These calculated values have been blurred a little, so none is exact

HfO$_2$ (hafnium oxide) [Pca2$_1$], Si incorporated on the Hf sublattice complexed with an O self-interstitial (Si$_{\mathrm{Hf}}$–O$_{\mathrm{i}}$) / approximate hybrid DFT (HSE06) / E$_{bind}$ (positive if bound) for (Si$_{\mathrm{Hf}}$–O$_{\mathrm{i}}$)′′ from Si$_{\mathrm{Hf}}^{×}$ + O$_{\mathrm{i}}$′′ 1.1 eV